1. Ba3Bi2MoO9 [P-3m1]: ML-r2SCAN shifted to the HSE06 gap refractive index in the long-wavelength limit 2.47
2. Ba₅O₄ [Pmmn]: ML-r2SCAN+rVV10 net spin moment 0.000 μ_B/atom
3. FeAl₃Si₂(100)/MgI₂(0001) interface: ML-r2SCAN+rVV10 interface dipole barrier 0.51 eV
4. Li3Y8ZnAg2Au4 [R3m]: ML-r2SCAN λ × ρ0 24.6 ×10⁻¹⁶ Ω m²